| formula | space group | system | theory | remark | result |
|---|---|---|---|---|---|
| barium zirconate/SrZr$_{0.75}$Sn$_{0.25}$O$_{3}$ interface, pseudomorphic on PrScO$_{3}$(001) | - | - | an ML model of a dielectric-dependent hybrid + SOC | this method failed a lab check | conduction band offset of SrZr$_{0.75}$Sn$_{0.25}$O$_{3}$ with respect to BaZrO$_{3}$ 0.92 eV |
| amorphous Co49P16B15Ta20 | - | - | ML-r²SCAN | a learned potential made the glass | formation energy -0.25 eV per atom |
| Ni$_{2}$Ca$_{3}$O$_{8}$ | R$\bar{3}$m | (01$\bar{1}$2) surface, from the bulk band edges | ML-HSE06 | - | valence band maximum below the vacuum level 6.70 eV |
| β-(Al$_{0.25}$Ga$_{0.75}$)$_{2}$O$_{3}$/β-Al$_{0.75}$In$_{0.5}$Ga$_{0.75}$O$_{3}$ interface, pseudomorphic on β-AlGaO$_{3}$($\bar{2}$01) | - | - | an ML model of a dielectric-dependent hybrid + SOC | this method failed a lab check | conduction band offset of β-Al$_{0.75}$In$_{0.5}$Ga$_{0.75}$O$_{3}$ with respect to β-Al$_{0.5}$Ga$_{1.5}$O$_{3}$ -0.27 eV |
| amorphous Pb–Bi–O (27.8 at.% Pb, 17.8 at.% Bi and 54.4 at.% O) | - | - | ML-r2SCAN+rVV10 | a learned potential made the glass | Young's modulus (Y) 30.1 GPa |
| ZrNb3C4 | I4/mmm | - | ML-r²SCAN | - | elastic shear modulus 205 GPa |
| RbAgSnS3O13 | P21 | - | ML-r2SCAN, averaged at 300 K, over all directions | - | mean hole effective mass m$_{h}$* 11.0 mₑ |
| gallium arsenide (110) with a HfGa$_{3}$ overlayer | - | - | ML-r2SCAN with HSE06 band edges | this method failed a lab check | E$_{c}$ − E$_{F}$ at the interface 0.60 eV |